Q: What does ML-r2SCAN give for the (100) face of Ru₄CrSi₃ (No. 140)?
A: The work function is 4.55 eV.

Task: estimate the ML-r2SCAN+rVV10 result for bilayer Ta2Se3 (remark: this method failed a lab check).
Answer: work of separation 0.356 J/m²

Q: What does ML-RPBE give for the (0001) surface of Ti6Ni3Au4C6 (R-3m)?
A: The adsorption energy of H by RPBE is 0.34 eV.

Q: What does ML-r2SCAN+rVV10 give for KSbN2 (I-42d)?
A: The mean electron mass is 0.30 electron masses.

Q: What does ML-r2SCAN give for Rb2EuTaPO7 (P1)?
A: The energy of formation is -2.78 eV per atom.

Task: estimate the ML-HSE06 + spin-orbit coupling result for GaAs0.5Sb0.5/Al0.375Ga0.625As0.375Sb0.625 on InP(001) (remark: this method failed a lab check).
Answer: hole barrier from the first layer into the second 0.03 eV

Task: estimate the ML-r2SCAN result for Fe₃Si/ZnSe (001).
Answer: interface energy 2.11 J/m²

Q: What does ML-r2SCAN give for the (110) face of Ni₄C₃ (No. 15)?
A: The work function is 4.86 eV.

Task: estimate the ML-r2SCAN result for NbPt₈ (No. 139).
Answer: energy of formation -0.43 eV per atom

Task: estimate the ML-HSE06 + spin-orbit coupling result for the In₀.₇₅Ga₀.₂₅As₀.₆₂₅P₀.₃₇₅/In₀.₅Al₀.₅As₀.₀₆₂₅P₀.₉₃₇₅ heterojunction, pseudomorphic on InP(001) (remark: this method failed a lab check).
Answer: electron barrier from the first layer into the second 0.59 eV

Q: What does ML-r2SCAN give for Ti12CuSn3 (Pmmm)?
A: The energy of formation is -0.23 eV per atom.

Q: What does ML-r2SCAN give for the (110) face of BiNi₇O₁₂ (No. 204)?
A: The adsorption energy of O by r2SCAN is 2.40 eV.